Predictions of a model fitted to DFT for known or invented materials (not simulated directly).

When a pair of Sn_Ti and Ti_Sn antisite defects in CoSnTi₃ (Cmcm) (charge: 0) is calculated with ML-r²SCAN, the energy required to interchange two atoms on nearby lattice sites is 1.88 eV.

We ran ML-r2SCAN+rVV10 on a La₂O₂S(0001)/SrS₂(112) junction, coincidence cell 2 (remark: this method failed a lab check) and found that its work per unit area to separate the interface into two free surfaces is 0.75 J/m^2.

We ran ML-RPBE on the (110) facet of CaSi₂₁Se₃₇S₆ (I4̄) and found that its E_ad of N using RPBE is 1.08 eV.

We ran ML-r²SCAN on Ba₁₂Te₂Se₄I₉ (P2/c) and found that its bulk modulus B is 24.0 GPa.

We ran ML-r²SCAN on amorphous Sb64Zn24Sn12 oxide (remark: a learned potential made the glass) and found that its static dielectric constant is 14.6.

We ran ML-HSE06 + spin-orbit coupling on an InAs/In₀.₆₈₇₅Ga₀.₃₁₂₅As₀.₄₃₇₅Sb₀.₅₆₂₅ heterostructure, strained to InAs (001) (remark: this method failed a lab check) and found that its hole barrier from the first layer into the second layer is -0.49 eV.

When Bi₂YLi₂Na (P4̄m2) (temperature: 300) is calculated with ML-r²SCAN, the isotopically pure average lattice thermal conductivity at 300 K (r2SCAN, BTE) is 3.3 W m-1 K-1.

We ran an ML model of the study of a defect (r2SCAN, against HSE06's band edges) on an interstitial hydrogen atom in ordered In₀.₇₅Al₀.₂₅P (P4̄3m) (remark: further charges may be stable) and found that its defect formation energy E_f (E_F at midgap, most favorable chemical potentials) is 1.81 eV.